Estimates, from a fitted model

# ML-estimated formation enthalpy [eV/atom]; ML-estimated Young modulus [GPa]; ML-estimated bulk modulus B [GPa]; ML-estimated Debye temperature [K]
Cl6GeK2 -1.6 18.3 14.6 190
Co2 Sc1 Ti1 -0.43 164 143 421
Ni1 Zn2 -0.24 125 118 350
Ni2PtIn -0.25 157 173 262
La1 Se14 -0.28 26.4 19.7 165
Mn3 Si2 -0.38 229 142 537
Fe1 I3 Rb1 -0.9 17.2 14.3 116
Sc₀.₀₈₁₆Ti₀.₉₃₈₄Se₂ -1.3 55 37.9 234
K1 Li1 O1 -1.6 51 40.6 400
La5 Sn3 -0.79 70 49.5 195
Ga2Te2S -0.66 50 38.5 222
orthorhombic O3 Pt1 Sr1 (Pnma) -1.8 166 161 360
Fe5 Ho3 O12 -2.6 192 163 504
Y57Ni13 -0.22 54 46.1 219
Mn2 Rh1 -0.27 189 132 384
Ba2 Cs1 -0.02 6.9 5.2 75.5